Approximate values: calculated results with some random noise added.

For reference, the approximate r2SCAN energy relative to the main interface site (in place of Si, in the interior of Si) for a substitutional Se impurity (Ge or Si site) at the Si$_{0.75}$Ge$_{0.25}$-on-Si(001) interface (1.69·10¹⁴ at./cm²) (remark: the alloy is an ordered stand-in) is 0.1 eV.
We consider boron substituted for aluminum or indium at the interface between In$_{0.5}$Al$_{0.5}$As and the InP(001) substrate (1.43·10¹⁴ at./cm²), for which the approximate r2SCAN energy relative to the main interface site (in place of In, in the interior of InP) is 0.05 eV.
Estimated energy relative to the main interface site (in place of Si, in the second atomic layer of Si) for the GaP/Si(001) heterojunction with Tl replacing an interfacial Si atom (1.69·10¹⁴ at./cm²) (approximate r2SCAN): about 0.5 eV.
For N replacing Ge or Si at the interface between Ge and the Si(111) substrate (1.95·10¹⁴ at./cm²) (remark: another sort of site lies lower), the energy relative to the main interface site (as an interstitial, in the interior of Si) at the approximate r2SCAN level of theory is -0.20 eV.
